Rough figures, taken from calculations and perturbed at random

formula, symmetry, system, theory, remark, result
monoclinic HfO2, -, complex of a S atom occupying an O site and a H atom at an interstitial site, approximate HSE06, a level of S_O–H_i may be missing, binding energy for S_O(0) + H_i(+1) → S_O–H_i(+1) 0.44 eV
zinc-blende InP, -, Be_In-Si_In pair, approximate HSE06, -, complex binding energy with E_F at the conduction band's bottom 0.21 eV
CaF2, Fm-3m, "calcium vacancy next to an extra, interstitial fluorine atom", approximate HSE06, the host may rearrange around v_Ca(0), reaction energy gain for v_Ca(0) + F_i(0) → v_Ca–F_i(0) 1.27 eV
zinc-blende GaP, F-43m, substitutional O on the P site paired with S on the P sublattice at nearest-neighbour distance, approximate HSE06, the host may rearrange around O_P–S_P(0), binding energy of the complex formed via O_P(-1) + S_P(+1) → O_P–S_P(0) 1.17 eV
beta-Ga2O3, -, sulfur in place of one oxygen atom beside an aluminum atom occupying a gallium site, approximate HSE06, -, reaction energy gain for Al_Ga(0) + S_O(0) → Al_Ga–S_O(0) 0.08 eV
zinc-blende GaAs, F-43m, Sn substituting for Ga paired with substitutional Zn on the Ga sublattice, approximate HSE06, -, binding energy of the complex formed via Sn_Ga(+1) + Zn_Ga(-1) → Sn_Ga–Zn_Ga(0) 0.26 eV
monoclinic ZrO2, -, single Ca atom replacing Zr immediately neighbouring La occupying one Zr site, approximate HSE06, the host may rearrange around Ca_Zr–La_Zr(0); the host may rearrange around Ca_Zr(0), E_B (neutral) 0.85 eV
α-GaN, -, B occupying one Ga site as a nearest neighbour of one C atom in place of a host N atom, approximate HSE06, -, "complex binding energy, B_Ga(0) + C_N(0) → B_Ga–C_N(0) 0.55 eV"
wurtzite AlN, P63mc, Be_Al-V_Al complex, approximate HSE06, Be_Al–v_Al can rearrange into a lower defect; v_Al can rearrange into a lower defect, binding energy of the 0 complex 0.98 eV
InGaZnO4, P2/m, "Li_Zn-Li_Zn pair, an ordered alloy", approximate HSE06, -, binding energy with the Fermi level at mid-gap -0.2 eV
diamond cubic Si, Fd-3m, single S atom replacing Si paired with substitutional Se on the Si site at nearest-neighbour distance, approximate HSE06, -, binding energy at E_F = mid-gap 1.97 eV
3C-SiC, F-43m, N atom occupying a C site next to a V_C vacancy, approximate HSE06, -, complex binding energy for total charge +1 0.26 eV
zinc-blende GaSb, F-43m, 1NN complex of the Si-on-Sb substitution with Ga occupying one Sb site, approximate HSE06, Ga_Sb(-1) may not be converged, complex binding energy for total charge -2 -0.72 eV
hexagonal La2O3, -, Sr in place of one La atom paired with a H atom at an interstitial site, approximate HSE06, -, pair binding energy (Sr_La(-1) + H_i(-1) → Sr_La–H_i(-2)) 0.38 eV
C, Fd-3m, Si_C-H_i complex, approximate HSE06, -, binding energy of the -1 complex 0.06 eV
hafnon (HfSiO4), -, V_Si-H_i complex, approximate HSE06, v_Si(-4) may not be converged; v_Si can rearrange into a lower defect, binding energy for v_Si(-4) + H_i(+1) → v_Si–H_i(-3) 3.56 eV